Machine-learning estimates, not calculations

surrogate HSE06 run on anatase (O2Ti), complex formed by a Cu interstitial and substitutional Sb on the Ti site (remark: shallow levels aren't counted) finished: charge-state transition level (3+/2+) under the CBM = 1.76 eV
ML-HSE06 run on diamond cubic Si (Fd-3m), N on Si's site next to interstitial Fe (remark: shallow levels aren't counted) finished: charge-state transition level (0/-) under the CBM = 0.04 eV
ML-HSE06 run on wurtzite AlN, complex formed by a vanadium interstitial and substitutional S on the N site (remark: shallow levels aren't counted) finished: charge-state transition level (4+/3+) under the CBM = 4.43 eV
surrogate HSE06 run on HfO4Zr (Pc), complex formed by substitutional Y on the Hf site and substitutional Fe on the Zr site, ordered arrangement of the alloy atoms (remark: shallow levels aren't counted) finished: charge-state transition level (4-/5-) under the CBM = 0.03 eV